compound; symmetry; system; method; result
RhNbC2; P6/mmm; (11-21) surface; ML-r2SCAN; r²SCAN adsorption energy of N -1.0 eV
(110) AsGa3Te2 surface; I4/mmm, no. 139; -; ML-RPBE; *CO adsorption energy ΔE from RPBE -0.1 eV
lanthanum copper arsenide LaCuAs2; P4/nmm, no. 129; (111) surface plane; ML-RPBE; N adsorption energy (RPBE) 0.8 eV
ZnGeP2 (zinc germanium phosphide); I-42d, no. 122; (110) surface plane; ML-RPBE; *OH adsorption energy ΔE from RPBE 0.0 eV
(211) intermetallic Ta2Fe surface; I4/mcm, no. 140; -; ML-RPBE; S adsorption energy (RPBE) -3.1 eV
(001) intermetallic Mo5Cr3 surface; I4/mcm, no. 140; -; an ML model of the study of adsorption in HSE06 (starting from r2SCAN's structures); HSE06 adsorption energy of CO -2.5 eV
(0001) Hf4C3N surface; R-3m, no. 166; -; an ML model of the study of adsorption in HSE06 (starting from r2SCAN's structures); E_ad of N using HSE06 -1.0 eV
lanthanum cobalt silicide LaCo2Si2; P21/c, no. 14; (110) surface plane; ML-r2SCAN; r²SCAN adsorption energy of H -0.8 eV
CrVMo2O6; R3; (10-14) surface; ML-RPBE; H adsorption energy (RPBE) -0.4 eV
strontium palladium antimonide SrPd6Sb4; P-6m2, no. 187; (10-10) surface plane; ML-r2SCAN; r²SCAN adsorption energy of H -0.3 eV
(111) intermetallic HfPtIn surface; F-43m, no. 216; -; ML-RPBE; N adsorption energy (RPBE) -1.1 eV
(301) intermetallic Fe4V surface; I4/m, no. 87; -; ML-r2SCAN; r²SCAN adsorption energy of O -1.9 eV
Sc13Ni4Ga3; P42/nmc; (110) surface; ML-RPBE; *CO adsorption energy ΔE from RPBE -2.6 eV
strontium calcium manganese nitride Sr4Ca4Mn3N9; P21/c, no. 14; (011) surface plane; an ML model of the study of adsorption in HSE06+D4 (starting from r2SCAN's structures); S* adsorption energy ΔE_ads (hybrid DFT, HSE06+D4) -2.4 eV
Ti7Mn7B15Ru4; C2/m; (11-1) surface; ML-r2SCAN; r²SCAN adsorption energy of H -0.9 eV
(112) intermetallic Au2Sn surface; I4/mmm, no. 139; -; ML-RPBE; O adsorption energy (RPBE) 1.5 eV
ZnSc2Se4; Pnma; (013) surface; an ML model of the study of adsorption in HSE06+D4 (starting from r2SCAN+rVV10's structures); S* adsorption energy ΔE_ads (hybrid DFT, HSE06+D4) -0.1 eV
(103) SrS5Cu2 surface; Immm, no. 71; -; ML-r2SCAN; r²SCAN adsorption energy of H -0.2 eV
(101) intermetallic KPtSn surface; Pnma, no. 62; -; ML-RPBE; *CO adsorption energy ΔE from RPBE -1.3 eV
(010) intermetallic TiIn2 surface; Cmmm, no. 65; -; ML-RPBE; N adsorption energy (RPBE) -1.2 eV
(110) intermetallic MgMnPdAu surface; F-43m, no. 216; -; ML-RPBE; H adsorption energy (RPBE) -0.1 eV
(221) Y3GeS6 surface; Pm-3m, no. 221; -; ML-RPBE; O adsorption energy (RPBE) 0.0 eV
YRh3Sb2; C2/m; (231) surface; ML-RPBE; O adsorption energy (RPBE) -0.2 eV
CaBiN; Pccm; (010) surface; ML-RPBE; *CO adsorption energy ΔE from RPBE -0.4 eV
(103) intermetallic Co4ZnAl5 surface; P4/mmm, no. 123; -; ML-RPBE; H adsorption energy (RPBE) -0.5 eV
(0001) intermetallic Ru2Pd7 surface; P-31m, no. 162; -; ML-r2SCAN; CO adsorption energy using the regularized-restored SCAN (r²SCAN) functional -1.8 eV
TlNbO3 (thallium niobate); R3m, no. 160; (01-11) surface plane; ML-RPBE; H adsorption energy (RPBE) 0.3 eV
Zr2Zn3Al; R-3m; (0001) surface; ML-r2SCAN; OH adsorption energy using the regularized-restored SCAN (r²SCAN) functional -1.7 eV
SrLaAlO4 (strontium lanthanum aluminate); I4mm, no. 107; (110) surface plane; ML-RPBE; H adsorption energy (RPBE) 0.7 eV
Pt2HfAl; Cmcm; (001) surface; ML-r2SCAN; r²SCAN adsorption energy of C 2.7 eV
(11-1) Sr2Ti2CuSi2Ge2 surface; Pm, no. 6; -; ML-RPBE; H adsorption energy (RPBE) -0.5 eV
(10-12) intermetallic ScHf2Zn6 surface; P6/mmm, no. 191; -; ML-RPBE; *CO adsorption energy ΔE from RPBE -1.6 eV